| crystal | space group | case | method | surface energy [J/m2] |
|---|---|---|---|---|
| Pb5O4 | P4/nmm, no. 129 | (0 0 1) surface | ML-r²SCAN | 0.11 |
| Fe3YC | Pm-3m, no. 221 | (1 0 0) surface | ML-r2SCAN+rVV10 | 1.93 |